Estimates from a network trained on simulations for materials that may not exist.

bismuth iron oxide Bi₄Fe₂O₉ in P2₁/c, No. 14, (111̄) facet | ML-r²SCAN | valence band maximum below the vacuum level 4.7 eV
Ba₂TiO₄ (barium orthotitanate) in I4/mmm, No. 139, (110) facet | ML-r2SCAN+rVV10 | valence band maximum below the vacuum level 5.4 eV
potassium zinc aluminum telluride KZnAlTe₃ in Cm, No. 8, (010) facet | ML-r²SCAN | valence band maximum below the vacuum level 5.0 eV
AcWSbO₆ in P2/c, No. 13, (011) facet | ML-r²SCAN | valence band maximum below the vacuum level 6.4 eV
HgFeSeF in P2₁/m, No. 11, (101) facet | ML-r²SCAN | valence band maximum below the vacuum level 5.5 eV
BaCa2SbAs in P4mm, (102) surface | ML-r2SCAN+rVV10 | valence band maximum below the vacuum level 3.5 eV
MgSn₂Cl₃F₃ in P1, No. 1, (011) facet | ML-r2SCAN+D4 | valence band maximum below the vacuum level 6.9 eV
C₁₅H₁₈O₅ in P2₁, No. 4, (001) facet | ML-r2SCAN+rVV10 | valence band maximum below the vacuum level 5.4 eV
Ga₂SbP in P4̄m2, No. 115, (112) facet | ML-r2SCAN+rVV10 | valence band maximum below the vacuum level 5.0 eV
LiV₃O₆(TeO₃)₂ in P1̄, No. 2, (011̄) facet | ML-r²SCAN | valence band maximum below the vacuum level 7.4 eV
Rb₂MgSb₄O₁₂ in R3̄, No. 148, (0001) facet | ML-r²SCAN | valence band maximum below the vacuum level 5.1 eV
radium platinum oxide Ra₄PtO₆ in R3̄c, No. 167, (112̄0) facet | ML-r2SCAN+rVV10 | valence band maximum below the vacuum level 2.6 eV
La3Hf2Ge4N11 in P4bm, (110) surface | ML-r²SCAN | valence band maximum below the vacuum level 3.5 eV
palladium aluminum chromium sulfide PdAlCr₄S₈ in I4̄m2, No. 119, (101) facet | ML-r2SCAN+rVV10 | valence band maximum below the vacuum level 5.4 eV
P₅Mn₅O₁₃ in P4/m, No. 83, (110) facet | ML-r2SCAN+rVV10 | valence band maximum below the vacuum level 5.0 eV
RbKTe in P4/nmm, (001) surface | ML-r2SCAN+rVV10 | valence band maximum below the vacuum level 3.5 eV